Approximate values from a learned model (not calculations):

N2Pd3CuMg6 (space group Immm) was studied in ML-DFT-r2SCAN, where its modulus of elasticity in shear equals 49 GPa.
Zr₂SrN₃ (space group P6₃/mmc) was studied in ML-r²SCAN+rVV10, where its modulus of elasticity in shear equals 128 GPa.
Within ML-DFT-r2SCAN, Pt₃Al₂Mn₅Ti₁₀ (space group R-3m) is found to have a modulus of elasticity in shear of 83 GPa.
Within ML-DFT-r2SCAN, IrLu₄B (space group F-43m) is found to have a modulus of elasticity in shear of 40 GPa.
Na5Nd4Ga(BO3)6 (space group Cm) was studied in ML-DFT-r2SCAN, where its modulus of elasticity in shear equals 41 GPa.
Within ML-DFT-r2SCAN, Ta4CuC (space group Cm) is found to have a modulus of elasticity in shear of 93 GPa.
Within ML-DFT-r2SCAN, HfScSbO₆ (space group P-31c) is found to have a modulus of elasticity in shear of 91 GPa.
Within ML-DFT-r2SCAN, Ta₂Hf₁₂As₅C₉ (space group R-3) is found to have a modulus of elasticity in shear of 134 GPa.
Within ML-r²SCAN+rVV10, Hg₈Sm₃Tb₉ (space group C222₁) is found to have a modulus of elasticity in shear of 29 GPa.
ZrNi3 (space group P-4m2) was studied in ML-DFT-r2SCAN, where its modulus of elasticity in shear equals 76 GPa.
NaCl (space group R-3m) was studied in ML-DFT-r2SCAN, where its modulus of elasticity in shear equals 13 GPa.
Within ML-DFT-PBEsol, Ga₄Ta₄C₃S (space group Imm2) is found to have a modulus of elasticity in shear of 94 GPa.
Within ML-DFT-r2SCAN, Th₂Al₆La₃CaO₁₈ (space group C2) is found to have a modulus of elasticity in shear of 115 GPa.
Ru₈Sn₄Ti₅Zr (space group P1) was studied in ML-DFT-r2SCAN, where its modulus of elasticity in shear equals 96 GPa.
Zr3MnNi2As2 (space group P31m) was studied in ML-r²SCAN+rVV10, where its modulus of elasticity in shear equals 76 GPa.
CuOsSb4 (space group P-31m) was studied in ML-r²SCAN+rVV10, where its modulus of elasticity in shear equals 53 GPa.